Values estimated by a neural network for real and hypothetical materials:

When Sn3Pt2NiLa3 (space group P-62m, #189) is calculated with ML-DFT (r2SCAN), the elastic constant (C11) is 148 GPa.

When Ni4NbGe3 (space group Pmma, #51) is calculated with ML-DFT (r2SCAN), the elastic constant (C11) is 284 GPa.

We ran ML-DFT (r2SCAN) on TbMoGe (space group Pnma) and found that its elastic constant (C11) is 210 GPa.

We ran ML-r2SCAN+rVV10 on TiGeTe (space group P4/nmm, #129) and found that its elastic constant (C11) is 175 GPa.

When V3CaSb5 (space group P-3m1, #164) is calculated with ML-r2SCAN+rVV10, the elastic constant (C11) is 116 GPa.

We ran ML-r2SCAN+rVV10 on Sn2Ba6NF (space group Fm-3m, #225) and found that its elastic constant (C11) is 71 GPa.

When Ni4NdSi (space group Cmmm, #65) is calculated with ML-DFT (r2SCAN), the elastic constant (C11) is 243 GPa.

We ran ML-r2SCAN+rVV10 on Sn5BiCa8 (space group I-4, #82) and found that its elastic constant (C11) is 72 GPa.

We ran ML-DFT (r2SCAN) on Y4NiAsSe2 (space group P2/m) and found that its elastic constant (C11) is 124 GPa.

When RhZr3N (space group Cmcm, #63) is calculated with ML-DFT (r2SCAN), the elastic constant (C11) is 282 GPa.

We ran ML-DFT (r2SCAN) on MoScSr2O6 (space group C2/m, #12) and found that its elastic constant (C11) is 277 GPa.

We ran ML-DFT (r2SCAN) on Sn6LaSr (space group R-3m, #166) and found that its elastic constant (C11) is 77 GPa.